# Values estimated by a neural network (not calculations)

When V<sub>25</sub>Ga<sub>12</sub>Rh<sub>2</sub> [I4/mmm] is calculated with ML-r2SCAN meta-GGA, the ρλ along the most favorable axis is 21.3 ×10⁻¹⁶ Ω m².

We ran ML-r2SCAN meta-GGA on Ru<sub>6</sub>PtP<sub>2</sub> [P-62m] and found that its ρλ along the most favorable axis is 9.8 ×10⁻¹⁶ Ω m².

When FeNb<sub>2</sub> [Cmcm] is calculated with ML-r2SCAN meta-GGA, the ρλ along the most favorable axis is 9.6 ×10⁻¹⁶ Ω m².

When Sr<sub>2</sub>Ag<sub>5</sub>Zn<sub>4</sub> [Fmmm] is calculated with ML-r2SCAN meta-GGA, the ρλ along the most favorable axis is 13.1 ×10⁻¹⁶ Ω m².

We ran ML-r2SCAN meta-GGA on Sc<sub>2</sub>Cd<sub>8</sub>In<sub>4</sub>Ni<sub>3</sub>Pd<sub>3</sub> [P-4m2] and found that its ρλ along the most favorable axis is 13.2 ×10⁻¹⁶ Ω m².

We ran ML-r2SCAN meta-GGA on Ca2CuIr2 [Immm] and found that its ρλ along the most favorable axis is 9.0 ×10⁻¹⁶ Ω m².

When Tm<sub>3</sub>Co<sub>3</sub>AsRh<sub>2</sub>Se<sub>4</sub> [Immm] is calculated with ML-r2SCAN+rVV10, the ρλ along the most favorable axis is 24.9 ×10⁻¹⁶ Ω m².

When SrZnCrS3 [Cmcm] is calculated with ML-r2SCAN meta-GGA, the ρλ along the most favorable axis is 64.2 ×10⁻¹⁶ Ω m².

When NdZn<sub>4</sub>Mg<sub>5</sub> [P4/mmm] is calculated with ML-r2SCAN meta-GGA, the ρλ along the most favorable axis is 11.3 ×10⁻¹⁶ Ω m².

When In3Te2Se2 [C2/m] is calculated with ML-r2SCAN+rVV10, the ρλ along the most favorable axis is 24.6 ×10⁻¹⁶ Ω m².

We ran ML-r2SCAN meta-GGA on NbCrFe2Ni9Au [P4/mmm] and found that its ρλ along the most favorable axis is 14.4 ×10⁻¹⁶ Ω m².

When YAuGaSr [Pmmm] is calculated with ML-r2SCAN meta-GGA, the ρλ along the most favorable axis is 13.7 ×10⁻¹⁶ Ω m².